Machine-learning estimates, not calculations

monoclinic HfO2 [P21/c], Ba on Hf's site next to P on O's site by ML-estimated HSE06 => E$_{bind}$ for Fermi level at the host's own trapped hole's level (> 0 is attractive) 1.23 eV
CuAu-type InGaAs$_{2}$, $\mathrm{Ga_{In}}$-$\mathrm{P_{As}}$ associate, modeled as an ordered alloy by ML-predicted HSE06 => E$_{bind}$ for $\mathrm{Ga_{In}}^{0}$ + $\mathrm{P_{As}}^{0}$ → ($\mathrm{Ga_{In}}$–$\mathrm{P_{As}}$)$^{0}$ (> 0 is attractive) -0.01 eV
monoclinic Ga$_{2}$O$_{3}$, $\mathrm{In_{Ga}}$-$\mathrm{Te_{O}}$ associate by estimated HSE06 => E$_{bind}$ for $\mathrm{In_{Ga}}^{0}$ + $\mathrm{Te_{O}}^{0}$ → ($\mathrm{In_{Ga}}$–$\mathrm{Te_{O}}$)$^{0}$ (> 0 is attractive) -0.04 eV
bromellite (BeO), $\mathrm{Co_{i}}$-$\mathrm{Fe_{i}}$ associate by ML-estimated HSE06 => E$_{bind}$ for $\mathrm{Co_{i}}^{2+}$ + $\mathrm{Fe_{i}}^{1+}$ → ($\mathrm{Co_{i}}$–$\mathrm{Fe_{i}}$)$^{3+}$ (> 0 is attractive) -1.08 eV
tetragonal ZrO$_{2}$ [P4$_{2}$/nmc], migration of the Se interstitial, q=+2 by ML-estimated r2SCAN => migration barrier 1.44 eV
c-BN, $\mathrm{Ni_{i}}$-$\mathrm{Ni_{i}}$ associate by ML-predicted HSE06 => E$_{bind}$ for $\mathrm{Ni_{i}}^{1-}$ + $\mathrm{Ni_{i}}^{1-}$ → ($\mathrm{Ni_{i}}$–$\mathrm{Ni_{i}}$)$^{2-}$ (> 0 is attractive) 1.27 eV
wurtzite GaN [P63mc], Ca on Ga's site next to W on Ga's site by surrogate HSE06 (remark: shallow levels aren't counted) => (1+/0) level relative to the valence band maximum 2.38 eV
Si3N4 [P63/m], Zn migration by the interstitial mechanism, β-phase, charge +2 by ML-r2SCAN => migration barrier 0.03 eV
α-quartz GeO2 [P3121], interstitial Li next to interstitial Ni by ML-estimated HSE06 => E$_{bind}$ for $\mathrm{Li_{i}}^{1+}$ + $\mathrm{Ni_{i}}^{1+}$ → ($\mathrm{Li_{i}}$–$\mathrm{Ni_{i}}$)$^{2+}$ (> 0 is attractive) -0.68 eV
InP, $\mathrm{Cu_{i}}$-$\mathrm{P_{i}}$ associate by ML-estimated HSE06 (remark: shallow levels aren't counted) => (2+/1+) level relative to the valence band maximum 0.59 eV
rutile TiO$_{2}$, $\mathrm{In_{Ti}}$-$\mathrm{Va_{Ti}}$ associate by surrogate HSE06 => E$_{bind}$ for $\mathrm{In_{Ti}}^{1-}$ + $\mathrm{Va_{Ti}}^{0}$ → ($\mathrm{In_{Ti}}$–$\mathrm{Va_{Ti}}$)$^{1-}$ (> 0 is attractive) 0.12 eV
GaAs, $\mathrm{Mg_{Ga}}$-$\mathrm{Co_{i}}$ associate by ML-HSE06 => E$_{bind}$ for $\mathrm{Mg_{Ga}}^{1-}$ + $\mathrm{Co_{i}}^{1+}$ → ($\mathrm{Mg_{Ga}}$–$\mathrm{Co_{i}}$)$^{0}$ (> 0 is attractive) 0.47 eV